titanium rhodium germanide Ti5Rh6Ge (P2/m), (112) slab / ML-GGA-PBEsol / work function φ 4.3 eV
strontium bismuth zirconium oxide SrBi2ZrO6 (R3) / ML-HSE06, on the structure from r2SCAN / high-frequency dielectric constant ε∞ 4.7
vanadium titanium carbide VTiC (Pmmn), (021) slab / ML-r²SCAN / work function φ 3.9 eV
VRh5 intermetallic (Cmmm) / ML-r²SCAN / K0 278 GPa
Cs8 Hg2 S1 Te3 (R-3m) / ML-HSE / high-frequency dielectric constant ε∞ 4.0
junction between SiGe (Ge content 87.5%) and germanium, coherently strained to (110)-oriented ZnSe / ML-HSE06 + SOC (remark: this method failed a lab check) / CBO (Ge relative to Si0.125Ge0.875) 0.0 eV
orthorhombic germanium selenide (100)/tetragonal AlInP2(112) [zincblende (110)] junction, lattice match 2 / ML-r2SCAN+rVV10 with HSE06 band edges / VBO (GeSe relative to AlInP2) 0.5 eV
F3 Ga1 O1 Zn1 (C2/m), at 300 K / ML-r²SCAN / kL (no isotope scattering) 6 W/mK